Rough figures, taken from calculations and perturbed at random.

The approximate r²SCAN+rVV10 with HSE06 band edges hole barrier from the lower sheet into the upper for the 2D heterostructure MoTeS/ZrSe₂ (remark: this method failed a lab check: barrier for holes) is 0.2 eV.
Property: hole barrier from the lower sheet into the upper; system: the 2D heterostructure MoS₂/WSe₂ (remark: this method failed a lab check: barrier for holes); approximate r²SCAN+rVV10 with HSE06 band edges value: about 1.41 eV.
Here the hole barrier from the lower sheet into the upper for GeI2 on BiITe (remark: this method failed a lab check: barrier for holes) is given by approximate r²SCAN+rVV10 with HSE06 band edges as 0.4 eV.
Result for the 2D heterostructure WSi₂N₄/GeSe (remark: this method failed a lab check: barrier for holes), approximate r²SCAN+rVV10 with HSE06 band edges level, hole barrier from the lower sheet into the upper: about 0.6 eV.
For the 2D heterostructure BiBrTe/MoSi₂N₄ (remark: this method failed a lab check: barrier for holes), we find the approximate r²SCAN+rVV10 with HSE06 band edges hole barrier from the lower sheet into the upper to be about 0.41 eV.
For the 2D heterostructure WSTe/PdSe₂ (remark: this method failed a lab check: barrier for holes), approximate r²SCAN+rVV10 with HSE06 band edges gives the hole barrier from the lower sheet into the upper as about -1.26 eV.
For reference, the approximate r²SCAN+rVV10 with HSE06 band edges hole barrier from the lower sheet into the upper for MgPSe3 on InSe (remark: this method failed a lab check: barrier for holes) is about 0.29 eV.
For SnS2 on SbI3 (remark: this method failed a lab check: barrier for holes), we find the approximate r²SCAN+rVV10 with HSE06 band edges hole barrier from the lower sheet into the upper to be 1.0 eV.
Approximate r²SCAN+rVV10 with HSE06 band edges | BN on GaS (remark: this method failed a lab check: barrier for holes) | hole barrier from the lower sheet into the upper | about 0.04 eV
